Machine-learning estimates, not calculations

formula; theory; remark; work of separation [J m⁻²]
RbSmO2(10-14)/CaNb2O6(010) interface; ML-r2SCAN+rVV10; -; 0.97
La2BiO2(101)/Re(10-11) interface; ML-r2SCAN+rVV10; -; 2.22
P-6m2 MoP(0001) on C2/m Pt3Si(110); ML-r2SCAN+rVV10; -; 4.98
TaRu(101)/PrOI(001) interface; ML-r2SCAN+rVV10; this method failed a lab check: work of separation; 0.5
P-6m2 ZrTe(10-10) on Fm-3m NaF(100); ML-r2SCAN+rVV10; this method failed a lab check: work of separation; 0.18
PtGe(001)/BaSe3(100) interface; ML-r2SCAN+rVV10; this method failed a lab check: work of separation; 0.72
Pt2Ge(10-11)/Li(100) interface; ML-r2SCAN+rVV10; -; 2.7
Li(100)/Co2MnGa(111) interface; ML-r2SCAN+rVV10; -; 2.67
MoN(11-20)/Cr(111) interface; ML-r2SCAN+rVV10; -; 4.17
ThIr5(0001)/VRh3(100) interface; ML-r2SCAN+rVV10; -; 5.82
Re(0001) on Y2SiO5(001) (X2 oxyorthosilicate structure); ML-r2SCAN+rVV10; this method failed a lab check: a work of adhesion's change between two substrates; 1.06
trigonal Si3N4(10-10)/Pb2O3(100) interface; ML-r2SCAN+rVV10; -; 2.24
Fm-3m TbTe(100) on Pnnm FeAs2(101); ML-r2SCAN+rVV10; this method failed a lab check: work of separation; 1.63
V3Ge(111)/Ag2BaS2(0001) interface; ML-r2SCAN+rVV10; this method failed a lab check: work of separation; 2.24
Pm-3m LuMg(100) on C2/m Ni3Sn4(100); ML-r2SCAN+rVV10; -; 3.65
Fe(100)/ferroelectric orthorhombic ZrO2(110) interface; ML-r2SCAN+rVV10; this method failed a lab check: work of separation; 1.67
YZn(111)/MoSe2(0001) interface; ML-r2SCAN+rVV10; this method failed a lab check: work of separation; 1.21
interface between Ta(110) and N-terminated tungsten carbide-type TaN(10−12); ML-r2SCAN+rVV10; this method has passed no lab check, and failed one on pairs that react; 4.52
Au(100)/Nb3Sn(110) interface; ML-r2SCAN+rVV10; -; 4.12
Pnma Sr2Sn(100) on Pnma LaFeO3(110); ML-r2SCAN+rVV10; -; 1.98
NaNO3(0001)/AgCoO2(0001) interface; ML-r2SCAN+rVV10; -; 0.52
Dy2O2Te(103)/Sr2Nb2O7(010) interface; ML-r2SCAN+rVV10; -; 0.84
interface between TiAl(101) and TaC(110); ML-r2SCAN+rVV10; this method has passed no lab check, and failed one on pairs that react; 4.37
Im-3m Ta(110) on R-3c Ni3C(11-23); ML-r2SCAN+rVV10; -; 5.43